Estimates, from a fitted model

Columns: ML-estimated average atomic volume [Å³]; ML-estimated highest zone-center phonon frequency [cm⁻¹]; ML-estimated bulk modulus [GPa]; ML-estimated thermal conductivity λ [W/(cm K)]
LiScGeO₄ 11.1 815 120 0.050
CaMg(OH)3·3H2O 8.1 3878 39.4 0.034
LaSe₀.₀₂S₀.₉₈F 19.2 341 95 0.024
InH₉C₇Cl₂Se 13.0 3139 10.1 0.017
CdKC₃S₃N₃ 21 1943 10.9 0.015
Si3NiAs4 19.5 426 88 0.073
CuYbI₄ 36 176 16.7 0.0073
Ba₃TmFe₂.₉₄Cr₀.₀₆O₉ 14.4 706 124 0.028
Al₃Pr₂Cs₃O₉ 17.1 807 78 0.015
monoclinic Al₆Cu₅S₆ (C2/m, no. 12) 16.9 446 72 0.055
AlHo₂B₆ 10.7 1014 177 0.34
NiGa₂Ba₂F₁₂ 13.2 614 56 0.018
GaH₆C₆NO₅ 10.2 3325 16.8 0.021
La₂₁Co₈Sb₇C₁₁.₅₂N₀.₄₈ 23 655 79 0.014
Sr₂DyRu₀.₆Mo₀.₄O₆ 13.8 804 138 0.018
monoclinic Sr₁₀SF₇ (C2/m, no. 12) 25 266 37.8 0.048
Mg₂ZrGe₂ 19.4 304 77 0.16
PbNa₂Br₄ 31 157 16.5 0.0047
Eu₀.₅Sr₀.₅ 51 87.3 11.8 0.10
SnPTe3 31 414 28.3 0.008
Li2Ni2(SO4)3 10.8 1266 64 0.039
orthorhombic TaBrF₈ (Pcca, no. 54) 16.0 786 12.1 0.010
Sb₀.₁Nb₀.₉H₂ 8.6 1570 117 0.17
Na₃B₆BrO₁₀ 11.9 1454 60 0.025